ML estimates for possibly hypothetical materials:

Within ML-GGA-PBEsol, the ordered HfTe₀.₈S₀.₂ (310) surface (space group I4/m, #87) is found to have a work function of 3.49 eV.